# Values estimated by a neural network for real and hypothetical materials

Pd3Ag on amorphous SiO2 | ML-DFT (r2SCAN) (remark: a learned potential made the glass; this method failed a lab check) | effective work function of the metal on the dielectric 4.46 eV
orthorhombic ZnAlF5 (space group No. 20), H interstitial (H_i), growth conditions giving the lowest defect formation energy | ML-r2SCAN with HSE06 band edges (remark: further charges may be stable) | formation energy with the Fermi level at midgap 0.74 eV
cubic Pd6Ga2B (space group No. 225) | ML-DFT (r2SCAN) | shear modulus 35.0 GPa
rhombohedral ZnBeTe2 (space group No. 160), at T = 300 K | ML-DFT (r2SCAN) | κ_lat without phonon-isotope scattering 24.3 W/mK
monoclinic Co6Ni5Ir9Ru5 (space group No. 11) | ML-DFT (r2SCAN) | B0 284 GPa
orthorhombic Mn2Fe(110) (space group No. 71) | ML-DFT (r2SCAN) | meta-GGA (r2SCAN) adsorption energy for *C 1.64 eV
orthorhombic Ag2Au3As (space group No. 69) | ML-r2SCAN+rVV10 | estimated Eg 0.00 eV
RbKAu2S2 (space group Amm2) | ML-r2SCAN+rVV10 | estimated Eg 2.24 eV
Mo2B(101)/InGa3N4(010) [wurtzite (11-20)] interface | ML-r2SCAN+rVV10 (remark: this method failed a lab check) | W_sep 2.93 J/m²
Ba2AlNbO6 (space group Fm-3m), (110) surface, from the bulk band edges | ML-hybrid DFT (HSE06) | ionization potential (IP) 7.20 eV
amorphous Ca0.5Si0.5O0.9N0.4 | ML-r2SCAN+rVV10 (remark: a learned potential made the glass) | modulus of elasticity in tension 95 GPa
Na2FeAtO6 (space group P21/c), (010) surface | ML-r2SCAN+U | ionization potential (IP) 6.49 eV